Rough figures, taken from calculations and perturbed at random

approximate HSE06 run on InGaZnO4 in P2/m, 1NN complex of an empty Ga lattice site with the Al-on-Ga substitution, an ordered alloy (remark: the host may rearrange around Al_Ga–v_Ga(0); Al_Ga–v_Ga can rearrange into a lower defect; the host may rearrange around v_Ga(0); v_Ga can rearrange into a lower defect) finished: binding energy (positive if they attract) (Fermi level at mid-gap) = -0.02 eV
approximate HSE06 run on diamond (C), Sn substituting for C as a nearest neighbour of the Mg-on-C substitution finished: complex binding energy for total charge +1 = 5.15 eV
approximate HSE06 run on bulk 2H-WSe2, V_Se-H_i complex finished: pair binding energy at total charge -1 = 1.86 eV
approximate HSE06 run on α-Al2O3, Cl-on-O substitution paired with substitutional C on the O site at nearest-neighbour distance (remark: C_O–Cl_O(+5) may not be converged; the host may rearrange around C_O–Cl_O(+5); C_O(+4) may not be converged) finished: energy lowering upon pairing, C_O(+4) + Cl_O(+1) → C_O–Cl_O(+5) = -0.94 eV
approximate HSE06 run on 4H-SiC, substitutional Ga on the Si sublattice diffusing with a Si vacancy in the -2 charge state, unpaired electrons: 3 (remark: The lowest form has the vacancy as far from the guest as the definition allows, so they may repel, and be kept together only by the definition; At the lowest form or the saddle a carrier is only weakly bound, and spreads over much of the supercell; If the spin changes on the way, to 1 unpaired electrons, the barrier in r2SCAN could be as low as 3.64 eV; If the spin changes on the way, to 1 unpaired electrons, the barrier in HSE06 could be as low as 3.52 eV) finished: migration barrier (within the (0 0 1) plane) = 4.12 eV
approximate HSE06 run on β-Si3N4, V_Si defect in the first coordination shell of a vacant N site (remark: v_Si can rearrange into a lower defect) finished: neutral binding energy = 5.35 eV
approximate HSE06 run on bixbyite In2O3 in Ia-3, N on O's site next to a vacancy of O (remark: the host may rearrange around N_O–v_O(+4)) finished: charge-conserving binding energy for N_O(+2) + v_O(+2) → N_O–v_O(+4) = -0.62 eV
approximate r2SCAN run on SnO2 in P42/mnm, diffusing Ag interstitials carrying total charge +1, rutile finished: diffusion barrier (along [0 0 1]) = 0.09 eV